Estimates, from a fitted model

# ML-estimated bandgap [eV]; ML-estimated highest optical mode frequency [cm⁻¹]; ML-estimated energy of formation [eV atom⁻¹]
NaNb2As0.6P0.4S10: 1.76 602 -0.71
TlCaF3: 5.49 403 -3.18
AgLiTe: 1.31 239 -0.62
Ga0.06In0.94N: 1.04 613 -0.12
AgGa3P2Se2: 1.75 377 -0.52
Y4Ti0.95Pd0.05Se4O4: 0.29 578 -2.88
BaS0.6O1.4: 3.39 799 -2.62
LiAs0.25P0.75Se2: 1.84 492 -0.67
PbCu2O4: 1.17 632 -0.84
MoS1.2O1.8: 2.03 858 -1.36
K3Ir0.1Mo0.9ClO4: 3.38 909 -2.13
AlYb3O6 (Cmc2_1, No. 36): 4.42 741 -3.69
Rb3NaBe2H8: 5.18 1759 -0.34
Ca0.15Sr0.85S: 4.12 259 -2.46
HfO1.6Se0.4: 3.49 647 -3.42
Zn2Ti4NaRb2H5O14: 3.58 1932 -2.29